Learned estimates of DFT results for real and hypothetical materials.

lanthanum orthovanadate (LaVO₄) in P31m, #157, Mo_V
functional: an ML model of the study of a defect (r2SCAN, against HSE06's band edges, with one trapped carrier's self-interaction removed)
remark: further charges may be stable
defect's formation energy in mid-gap, under the growth that favours it: -1.00 eV

TaNb₁₄Ge in P4/mmm, #123
functional: ML-DFT (r2SCAN)
estimated band gap: 0.00 eV

RbFe₂S₃ in Cmcm, #63
functional: ML-r2SCAN and r2SCAN+rVV10
static permittivity: 9.1

NaNiNbO₄ (1 1 0) in P4₃22, #95
functional: ML-RPBE
adsorption energy of NH by RPBE: 1.43 eV